# Approximate values from a learned model for materials that may not exist (not calculations)

ML-hybrid DFT (HSE06) run on monoclinic CsC₂AsH₆S₂ (C2/c) finished: reflectivity below the band gap = 0.0674
ML-DFT (r2SCAN) run on rhombohedral Ac1 F6 H3 (R3m) finished: lateral contraction ratio ν = 0.337
ML-r2SCAN+rVV10 run on monoclinic C₁₄H₁₀CsN₅O₃S₂ (P2/c), (010) facet, from the bulk band edges finished: CBM depth below vacuum = 3.11 eV
ML-r2SCAN+rVV10 run on monoclinic C₂H₆N₈O₃Pb (P2₁/c) finished: cohesive energy Ec = 4.25 eV per atom
ML-DFT (r2SCAN) run on cubic Li3 Ni4 O12 Sc1 (Im-3) finished: volume magnetization μ0M = 0.179 T
ML-DFT (r2SCAN) run on tetragonal As1 Ga1 Ir2 Sr1 (P4/nmm) finished: product of resistivity and mean free path = 17.1 ×10⁻¹⁶ Ω m²
ML-r2SCAN+rVV10 run on monoclinic ordered Sr₀.₅Ba₀.₅YSe₂ (P2/m) finished: reflectance at the dip minimum = 4.8 %
ML-DFT (r2SCAN) run on monoclinic Hf2 Ir12 Ti7 Zn6 (Pm) finished: stiffness matrix element C13 = 158 GPa